{"compound": "Tl2Zr(PO4)2", "space_group": "P-3", "system": "(0001) surface, from the bulk band edges", "method": "ML-HSE06 hybrid DFT", "ionization energy [eV]": 6.7}
{"compound": "Bi4O11Ta2", "space_group": "No. 2", "system": "(101) surface, from the bulk band edges", "method": "ML-HSE06 hybrid DFT", "ionization energy [eV]": 6.2}
{"compound": "Cs2O4W", "space_group": "No. 62", "system": "(100) surface, from the bulk band edges", "method": "ML-r2SCAN meta-GGA", "ionization energy [eV]": 6.1}
{"compound": "CaSiO3", "space_group": "R-3", "system": "(0001) surface, from the bulk band edges", "method": "ML-HSE06 hybrid DFT", "ionization energy [eV]": 4.3}
{"compound": "AsCdGaS", "space_group": "No. 160", "system": "(11-20) surface, from the bulk band edges", "method": "ML-r2SCAN+rVV10", "ionization energy [eV]": 5.4}
{"compound": "MgTa2O6", "space_group": "P-31m", "system": "(11-24) surface, from the bulk band edges", "method": "ML-HSE06 hybrid DFT", "ionization energy [eV]": 8.7}
{"compound": "Cd2GeHgS4", "space_group": "No. 31", "system": "(100) surface, from the bulk band edges", "method": "ML-r2SCAN meta-GGA", "ionization energy [eV]": 5.9}
{"compound": "AlGa7O12", "space_group": "No. 2", "system": "(1-10) surface, from the bulk band edges", "method": "ML-r2SCAN meta-GGA", "ionization energy [eV]": 7.8}
{"compound": "Na2MgSn", "space_group": "P63/mmc", "system": "(10-11) surface, from the bulk band edges", "method": "ML-HSE06 hybrid DFT", "ionization energy [eV]": 2.8}
{"compound": "AgBiP2Se6", "space_group": "No. 149", "system": "(10-11) surface, from the bulk band edges", "method": "ML-r2SCAN+rVV10", "ionization energy [eV]": 5.5}
{"compound": "F6FeNiRb", "space_group": "No. 149", "system": "(11-22) surface, from the bulk band edges", "method": "ML-r2SCAN+U", "ionization energy [eV]": 7.5}
{"compound": "SbTe2Tl", "space_group": "No. 166", "system": "(11-20) surface, from the bulk band edges", "method": "ML-HSE06 hybrid DFT", "ionization energy [eV]": 4.5}
{"compound": "N6Zn", "space_group": "No. 5", "system": "(20-1) surface, from the bulk band edges", "method": "ML-HSE06 hybrid DFT", "ionization energy [eV]": 7.6}
{"compound": "P2S3", "space_group": "No. 62", "system": "(101) surface, from the bulk band edges", "method": "ML-HSE06 hybrid DFT", "ionization energy [eV]": 6.1}
{"compound": "BaO4Se", "space_group": "No. 62", "system": "(100) surface, from the bulk band edges", "method": "ML-r2SCAN meta-GGA", "ionization energy [eV]": 6.2}
{"compound": "FeGe6H2O4N2·2H2O", "space_group": "No. 2", "system": "(010) surface, from the bulk band edges", "method": "ML-HSE06 hybrid DFT", "ionization energy [eV]": 5.0}
{"compound": "As2Ge", "space_group": "No. 113", "system": "(001) surface, from the bulk band edges", "method": "ML-r2SCAN+rVV10", "ionization energy [eV]": 5.2}
{"compound": "Ba2LuO6Ta", "space_group": "No. 14", "system": "(111) surface, from the bulk band edges", "method": "ML-HSE06 hybrid DFT", "ionization energy [eV]": 6.8}
{"compound": "B2CaO6Sr2", "space_group": "No. 12", "system": "(20-3) surface, from the bulk band edges", "method": "ML-HSE06 hybrid DFT", "ionization energy [eV]": 6.2}
{"compound": "Zn(O3)2", "space_group": "C2", "system": "(100) surface, from the bulk band edges", "method": "ML-r2SCAN meta-GGA", "ionization energy [eV]": 6.6}
{"compound": "ZrGe2O6", "space_group": "Pbcn", "system": "(001) surface, from the bulk band edges", "method": "ML-HSE06 hybrid DFT", "ionization energy [eV]": 9.0}
{"compound": "CsVO2(SeO3)", "space_group": "P21", "system": "(102) surface, from the bulk band edges", "method": "ML-HSE06 hybrid DFT", "ionization energy [eV]": 7.8}
{"compound": "Ba2MgO6Te", "space_group": "No. 12", "system": "(001) surface, from the bulk band edges", "method": "ML-HSE06 hybrid DFT", "ionization energy [eV]": 5.1}
{"compound": "B5F3O7Sn", "space_group": "No. 36", "system": "(010) surface, from the bulk band edges", "method": "ML-HSE06 hybrid DFT", "ionization energy [eV]": 8.4}